Learned estimates of DFT results for real and hypothetical materials (not simulated directly).

strontium metasilicate (C2/c, No. 15), point defect Na(i) / an ML model of the study of a defect (r2SCAN, against HSE06's band edges) (remark: further charges may be stable) / defect formation energy E_f (E_F at midgap, most favorable chemical potentials): -0.39 eV
Si3N4 (P63/m), Ti on Si's site, in the growth that favours it most / ML-r2SCAN with HSE06 band edges (remark: further charges may be stable) / E_form (E_F at midgap): 1.44 eV
Fe3Al2Si3 (P-1, No. 2), point defect In(Si), optimal growth conditions for forming the defect / ML-r2SCAN with HSE06 band edges (remark: further charges may be stable) / E_form (E_F at midgap): 1.41 eV
Mg2HgS3 (Fdd2, No. 43), point defect La(Hg), optimal growth conditions for forming the defect / ML-r2SCAN with HSE06 band edges (remark: further charges may be stable) / E_form (E_F at midgap): 1.05 eV